Surrogate-model predictions

crystal; functional; work per unit area to separate the interface into two free surfaces [J/m^2]
I4/mcm Mo₂B (001)/P6₃/mcm Zr₅Al₃C (101̄0) interface; ML-estimated r²SCAN+rVV10; 4.3